# Values estimated by a neural network for real and hypothetical materials (not calculations)

We ran ML-DFT (r2SCAN) on amorphous (SiO₂)₀.₈₄₄(Nb₂O₅)₀.₀₉₈(La₂O₃)₀.₀₅₈ (remark: a learned potential made the glass) and found that its static dielectric constant is 6.8.
When the Mo₃B₂ (100)/hexagonal CdS (101̄0) interface is calculated with ML-r²SCAN+rVV10 (remark: this method failed a lab check), the work of separation (WoS) is 2.2 J m⁻².
When Ni₂Ge (100)/AgYTe₂ (001) is calculated with ML-r²SCAN+rVV10 with HSE06 band edges (remark: this method failed a lab check), the Schottky barrier Φn is 0.7 eV.
When AgMn₂V₂O₇Cl (space group Pma2) is calculated with ML-r²SCAN+U, the bulk modulus is 67 GPa.
We ran an ML model of the study of adsorption in HSE06+D4 (starting from r²SCAN+rVV10's structures) on a SrSn₂N₂(0001) slab (space group R3̄m) and found that its CO adsorption energy (HSE06+D4) is -0.2 eV.
When LiGdOTe (space group P4/nmm) is calculated with ML-hybrid DFT (HSE06), the estimated E_gap is 2.6 eV.
We ran ML-HSE06 with spin–orbit coupling on the Al₀.₅₆₂₅In₀.₄₃₇₅As/AlP₀.₅As₀.₅ heterojunction grown on GaAs(001) (remark: this method failed a lab check) and found that its conduction band offset ΔEc (positive if lower in In₀.₄₃₇₅Al₀.₅₆₂₅As) is -0.3 eV.
When a Sc₄AlGe₂As(331) slab (space group Fm3̄m) is calculated with ML-DFT (r2SCAN), the E_vac − EF is 3.8 eV.
When a Ni atom occupying a Mg lattice site (Ni_Mg) in MgTiO₃ (space group R3̄) is calculated with ML-hybrid DFT (HSE06) (remark: further charges may be stable), the ε(0/-) − Ev is 4.7 eV.
We ran ML-r²SCAN+rVV10 on the Ca (110)/Cu (111) interface, coincidence cell 3 (remark: this method failed a lab check) and found that its work of separation (WoS) is 2.1 J m⁻².
We ran ML-DFT (r2SCAN) on Mg₂Pd₂O₅ (space group Pbam) (remark: without LO-TO splitting) and found that its maximum zone-center phonon frequency (no LO-TO splitting) is 634 1/cm.
When CaAuSeF (space group P4/nmm) is calculated with ML-DFT (r2SCAN), the CBM effective mass is 0.24 mₑ.
We ran ML-r²SCAN with HSE06 band edges on an O interstitial (Oᵢ) in Ti₂Tl₆ZnO₁₀ (space group P2₁) (remark: further charges may be stable) and found that its ε(+/0) − Ev is 0.6 eV.
When Zn0.1875Mg0.8125Se/Hg0.0625Zn0.9375S0.0625Se0.9375 on Si(001) is calculated with ML-HSE06 with spin–orbit coupling (remark: this method failed a lab check), the valence band offset ΔEv (positive if lower in Hg₀.₀₆₂₅Zn₀.₉₃₇₅S₀.₀₆₂₅Se₀.₉₃₇₅) is -0.7 eV.
We ran ML-DFT (r2SCAN) on an YRh₅Si₂(121) slab (space group Immm) and found that its surface energy γ is 1.8 J m⁻².
When Zr₄NbAl (space group P2₁/m) is calculated with ML-r²SCAN, quasi-harmonic to first order, the direction-averaged linear expansion coefficient αL(300 K) computed with the r2SCAN functional is 8 ppm/°C.
We ran ML-hybrid DFT (HSE06) on an Y interstitial (Yᵢ) in BaCa₃Y₄Cu₄S₁₂ (space group Pnma) (remark: further charges may be stable) and found that its ε(0/-) − Ev is 2.4 eV.
When S on the Mo site (S_Mo) in MoSeS (space group R3m) is calculated with ML-r²SCAN+rVV10 with HSE06 band edges (remark: further charges may be stable), the ε(0/-) − Ev is 0.6 eV.
We ran ML-hybrid DFT (HSE06) on InNbSr4 (space group Cmmm) and found that its estimated E_gap is 0.0 eV.
When Pbcn MgNb2O6(100) on Im-3m Mo(110) is calculated with ML-r²SCAN+rVV10 (remark: this method failed a lab check), the work of separation (WoS) is 1.8 J m⁻².
When Ti and Ta on each other's sites in TiTa₂C₃ (space group Immm) (charge: 0) is calculated with ML-DFT (r2SCAN), the formation energy of a close antisite pair is 0.0 eV.
When NbAl₆Cu₁₃Ni₃ (space group P6̄m2) is calculated with ML-DFT (r2SCAN), the shear modulus μ is 61 GPa.
When La₃Pd₂Ti (space group P3̄m1) is calculated with ML-DFT (r2SCAN), the ωp is 2.7 eV.
We ran ML-r²SCAN with HSE06 band edges on the VRh₃/AlGaN₂ (0001̄) metal-semiconductor junction (remark: this method failed a lab check) and found that its Schottky barrier Φn is 1.9 eV.
When amorphous Sb47Ga40Sn13 oxide is calculated with ML-r²SCAN+rVV10 (remark: a learned potential made the glass), the Young's modulus of elasticity is 107 GPa.
We ran ML-hybrid DFT (HSE06) on N on S's site in CsNaS (space group I4/mmm) (remark: further charges may be stable) and found that its ε(0/-) − Ev is 2.8 eV.
When amorphous Al48Y29Si20La3 oxide is calculated with ML-DFT (r2SCAN) (remark: a learned potential made the glass), the estimated band gap including tail states is 4.4 eV.
When K₂CdO₂ (space group Pbcn) is calculated with ML-DFT (r2SCAN), the electronic part of the relative permittivity at the r²SCAN level is 3.4.
When the ZrAg/c-BN (110) metal-semiconductor junction is calculated with ML-DFT (r2SCAN), the interface energy per unit area is 2.7 J m⁻².
We ran ML-r²SCAN+rVV10 with HSE06 band edges on V (110)/RuGa₂ (010) (remark: this method failed a lab check) and found that its Schottky barrier Φn is 0.7 eV.
We ran ML-r²SCAN+rVV10 on RbLiGa₂Br₈ (space group R3̄) and found that its shear modulus μ is 7 GPa.
When Hf₅Pt₂P₂ (space group Cmce) is calculated with ML-DFT (r2SCAN), the estimated E_gap is 0.0 eV.